# A fitted model's guesses for possibly hypothetical materials (not calculations)

Within ML-r2SCAN+rVV10 on a learned potential's paths, Ac vacancy migration in Ac₂Te₃ (No. 70) (ion charge: 3, path: the easiest) is found to have a migration barrier of 1.24 eV. Within ML-HSE06 on a learned potential's paths, Li vacancy migration in Li₂MnN₂ (No. 72) (ion charge: 1, path: the easiest) is found to have a migration barrier of 0.64 eV.